Output of a DFT surrogate for possibly hypothetical materials (not calculations)

crystal, symmetry, case, functional, remark, result
RaIr2Al2, P4/nmm, -, ML-r2SCAN meta-GGA, -, absorption of a small sphere in water (700 to 1350 nm) 5.18 μm²/μm³
Ba2MnWO6, P1, -, ML-r²SCAN+U, -, distance to the next valence band of its spin 0.056 eV
Ba2SrWO6(11-20) surface, P3m1, -, ML-r2SCAN meta-GGA, -, filled surface states above valence top 0.345 eV
ZrRu2/SiGe(100) Schottky junction, -, -, ML-r²SCAN with HSE06 band edges, this method failed a lab check, hole barrier 0.48 eV
Hf2PtAl, P4/mmm, -, ML-r2SCAN meta-GGA, -, unscreened plasma energy of free electrons 4.77 eV
HgCd2S3, Cmc21, -, ML-r²SCAN+rVV10 shifted to the HSE06 gap, -, refractive index at 589 nm 2.64
Sr5Cu2Bi, I4/mcm, -, ML-r2SCAN meta-GGA, -, cohesive energy 2.69 eV/atom
Sn2Au5In, I4/mmm, -, ML-r2SCAN meta-GGA, -, lowest plasma frequency 6.86 eV
Y2Ir2ZnIn3, Cm, -, ML-r2SCAN meta-GGA, -, universal anisotropy index 2.09
Na3LiV12Pb4O36, P-1, "neutral V vacancy, V-rich", ML-r2SCAN meta-GGA, -, unrelaxed formation energy 17.8 eV
HoZr2Fe2B2C2Se, I-4, -, ML-r2SCAN meta-GGA, -, rms Fermi velocity 2.48 ×10⁵ m/s
Ca6La4Zn5Ir3N7, P4/mmm, -, ML-r2SCAN meta-GGA, -, reflectance (650 nm) 42.6 %
AlScCu2As4, P63/mmc, -, ML-r2SCAN meta-GGA, -, permittivity at 633 nm (ε1) 2.6
"In0.125Ga0.875Sb/In0.25Al0.625Ga0.125Sb interface, coherently strained to (110)-oriented InP", -, -, ML-HSE06 with spin–orbit coupling, -, predicted second layer's gap 0.76 eV
Sr2Y2Al4In2W3, P3m1, -, ML-r2SCAN meta-GGA, -, wavelength (dip in reflectance) 515 nm
Cs2HfO3, C2/c, -, ML-r2SCAN meta-GGA, -, mean sound speed 1.85 km/s